Surrogate-model predictions

Compound & Space group & System & Theory & Remark & Result \\
\hline
sapphire (Al2O3) & - & interstitial Cr and Li occupying one Al site on neighbouring sites & ML-HSE06 & shallow levels aren't counted & ε(0/-1) referenced to the valence band edge 4.65 eV \\
monoclinic ZrO2 & P21/c & Re on the Zr site paired with a S_O substitution & ML-estimated HSE06 & - & binding energy of the neutral pair 0.57 eV \\
InGaZnO4 & P2/m & vacant Zn site beside Ca substituting for Zn, an ordered alloy & ML-estimated HSE06 & - & binding energy (positive if they attract) (Fermi level at mid-gap) 0.23 eV \\
SiGe, ordered as zinc blende (the real alloy is random) & - & As replacing a Ge atom paired with a Ga_Si substitution & ML-estimated HSE06 & - & defect-pair binding energy for As_Ge(+1) + Ga_Si(-1) → As_Ge–Ga_Si(0) 0.63 eV \\
wurtzite GaN & - & nearest-neighbour pair of La on the Ga sublattice and the C_Ga substitutional defect & ML-HSE06 & - & pair binding energy for a Fermi level at the conduction band's bottom 1.04 eV \\
SiC & No. 186 & vacancy-mediated vanadium diffusion on the silicon sublattice, 4H, -2 charge state & ML-r2SCAN meta-GGA & - & migration barrier 3.56 eV \\
zinc-blende GaAs & - & nearest-neighbor pair of a Mn_i interstitial and O on the As site & ML-predicted HSE06 & - & binding energy in the neutral charge state 1.22 eV \\
h-BN & - & F atom at an interstitial site beside substitutional Cu on the B sublattice & ML-HSE06 & shallow levels aren't counted & ε(0/-1) above the valence band maximum 1.68 eV \\
wurtzite AlN & P63mc & Se occupying one N site adjacent to Cd at a site normally held by Al & estimated HSE06 & shallow levels aren't counted & transition level above valence band (+4/+2) 0.14 eV \\
GaP & F-43m & Ca migration by the vacancy mechanism, zinc-blende, on Ga's site, paired with a vacancy of Ga, charge -4 & ML-estimated r2SCAN & - & activation energy for migration 2.18 eV \\
m-HfO2 & - & complex of substitutional Sr on the Hf sublattice and a Co interstitial & estimated HSE06 & shallow levels aren't counted & thermodynamic charge transition level (0/-1) from the valence band 3.28 eV \\
InP & F-43m & interstitial Nb atom in the 0 charge state, zinc-blende & surrogate HSE06 & - & activation energy for migration 1.32 eV \\